## Be4H3O3B2 (No. 2)
ML-r2SCAN+rVV10 results
valence band DOS mass: 3.9 m0

## Rb2TiO3 (Pnma)
ML-r²SCAN results
elastic stiffness C13: 27 GPa

## CoS (P42/m), at 300 K
ML-r²SCAN results
median free path ℓ of the phonons that carry heat: 63 nm

## KCuPO4·H2O (No. 14)
ML-r2SCAN with spin–orbit coupling results
spin-orbit-induced spin splitting in the conduction band: 0.0 meV

## FePtBi2 (P-3m1)
ML-r²SCAN results
ρ·λ: 13.7 ×10⁻¹⁶ Ω m²

## MgP2 (No. 98)
ML-r²SCAN results
electron polaron binding energy Ep: 17 meV

## TlCsO(100) slab (No. 12), from the bulk band edges
ML-HSE results
CBM depth below vacuum: 1.64 eV

## Rh10PdGa6Y8 (No. 121)
ML-r²SCAN results
R(650 nm): 53.8 %

## PtSnLi2Sr3O8 (No. 62)
ML-r²SCAN results
combined IR intensity of all vibrational modes: 8762 km/mol

## GaIn2Al3Sr2BaSe12 (No. 70)
ML-HSE results
estimated smallest direct band-gap energy Eg,dir: 2.65 eV

## W12Rh4N3O (No. 156)
ML-r²SCAN results
remark: probably metallic, and in good metals electrons carry most of the heat
theoretical minimum κL: 1.14 W/m-K

## Tc2PdPt8 (C2/m)
ML-r²SCAN results
ε2^inter(2 eV): 33.4